Estimates for ideal, clean interfaces

- L21 Co2MnGe(100) on monoclinic Pt3Si(110): ML-predicted r2SCAN+rVV10 interface separation energy 4.16 J m-2
- Mn5Si3-type Y5Si3(0001) on rhombohedral Bi2Se3(0001): ML-predicted r2SCAN+rVV10 (remark: this method failed a lab check: work of separation) interface separation energy 2.23 J m-2
- Pm-3m HoTl(110) on Ia-3 In2O3(110): ML-predicted r2SCAN+rVV10 (remark: this method failed a lab check: work of separation) interface separation energy 3.25 J m-2
- monoclinic TaS3(10-1) on hexagonal ZrB2(10-11): ML-predicted r2SCAN+rVV10 interface separation energy 1.15 J m-2
- Td-WTe2(001) on cubic MgAu(110): ML-predicted r2SCAN+rVV10 interface separation energy 0.66 J m-2
- cubic FeNi3(100) on cubic ScAl3(110): ML-predicted r2SCAN+rVV10 interface separation energy 3.59 J m-2
- Chevrel-phase Mo3Te4(01-12) on cubic V3Sn(100): ML-predicted r2SCAN+rVV10 interface separation energy 1.84 J m-2
- Rh(001)–MnP-structured IrSi(011) interface: ML-predicted r2SCAN+rVV10 (remark: this method has passed no lab check, and failed one on pairs that react) work of interfacial separation per unit area 4.23 J m-2
- Fm-3m TaC(100) on P63/mmc MnBi(10-10): ML-predicted r2SCAN+rVV10 interface separation energy 0.75 J m-2
- rhombohedral KErS2(0001) on rhombohedral Sb2TeSe2(0001): ML-predicted r2SCAN+rVV10 interface separation energy 0.28 J m-2
- orthorhombic CrB(021) on orthorhombic Li2PdO2(011): ML-predicted r2SCAN+rVV10 (remark: this method failed a lab check: work of separation) interface separation energy 2.71 J m-2
- tetragonal Ta2Ni(211) on fcc Pd(110): ML-predicted r2SCAN+rVV10 interface separation energy 5.67 J m-2
- cubic ScSb(100) on cubic Fe4N(100): ML-predicted r2SCAN+rVV10 interface separation energy 2.64 J m-2
- Fm-3m Ni(111) on Fm-3m ZrB12(111): ML-predicted r2SCAN+rVV10 interface separation energy 5.31 J m-2
- CuAu(101)–Ta-terminated ε-Fe2N-structured Ta2N(10−11) interface: ML-predicted r2SCAN+rVV10 (remark: this method has passed no lab check, and failed one on pairs that react) work of interfacial separation per unit area 3.82 J m-2
- defect chalcopyrite ZnIn2Se4(001) on cubic MgAl2O4(100): ML-predicted r2SCAN+rVV10 interface separation energy 1.07 J m-2
- wurtzite-derived Mg2PN3(100) on tetragonal BaMoO4(101): ML-predicted r2SCAN+rVV10 interface separation energy 1.15 J m-2
- P4/mmm TiAlN2(001) [rock salt (100)] on Pnma AlO2H(100): ML-predicted r2SCAN+rVV10 (remark: this method failed a lab check: work of separation) interface separation energy 1.21 J m-2
- γ′-Cu3Al(001) on B2 VTc(111): ML-predicted r2SCAN+rVV10 interface separation energy 3.93 J m-2
- C15 PrMg2(100) on cubic TiNiSn(100): ML-predicted r2SCAN+rVV10 (remark: this method failed a lab check: work of separation) interface separation energy 2.61 J m-2
- Fm-3m Rh(111) on R3m KNO3(11-20): ML-predicted r2SCAN+rVV10 (remark: this method failed a lab check: work of separation) interface separation energy 0.69 J m-2
- orthorhombic ZrSi(111) on rhombohedral LiTaO3(11-20): ML-predicted r2SCAN+rVV10 (remark: this method failed a lab check: work of separation) interface separation energy 1.42 J m-2
- orthorhombic LaRh(001) on hexagonal WC(10-10): ML-predicted r2SCAN+rVV10 interface separation energy 3.37 J m-2
- tetragonal Fe2B(001) on hexagonal YB2(10-11): ML-predicted r2SCAN+rVV10 interface separation energy 3.66 J m-2
- hexagonal Mg(10-11) on tetragonal Ti5Te4(100): ML-predicted r2SCAN+rVV10 interface separation energy 0.58 J m-2
- R-3m CuInO2(01-12) on R-3m CaGa2As2(11-20): ML-predicted r2SCAN+rVV10 interface separation energy 1.43 J m-2
- tetragonal BaSe3(001) on tetragonal WO3(001): ML-predicted r2SCAN+rVV10 interface separation energy 0.65 J m-2
- monoclinic Pd7Se2(100) on rhombohedral Al2O3(01-12): ML-predicted r2SCAN+rVV10 (remark: this method failed a lab check: work of separation) interface separation energy 1.12 J m-2
- cubic LaCd(110) on hexagonal Ru(10-11): ML-predicted r2SCAN+rVV10 interface separation energy 3.47 J m-2
- D03 Fe3Si(111) on cubic Ca3SnO(110): ML-predicted r2SCAN+rVV10 (remark: this method failed a lab check: work of separation) interface separation energy 1.66 J m-2
- Cr(110) on CoSi2(111) (fluorite structure): ML-predicted r2SCAN+rVV10 (remark: this method has passed no lab check, and failed one on pairs that react) work of interfacial separation per unit area 3.9 J m-2
- tetragonal CoPt(001) on tetragonal BaSrTi2O6(110) [perovskite (100)]: ML-predicted r2SCAN+rVV10 (remark: this method failed a lab check: work of separation) interface separation energy 1.94 J m-2